Surrogate-model predictions

- 4H-SiC, Co on C's site next to Zn on C's site: surrogate HSE06 binding energy of the pair in charge state -2 0.57 eV
- monoclinic HfO2, Si on the Hf sublattice and the Fe-on-Hf substitution on neighbouring sites: surrogate HSE06 (remark: shallow levels aren't counted) transition level above valence band (-2/-3) 5.15 eV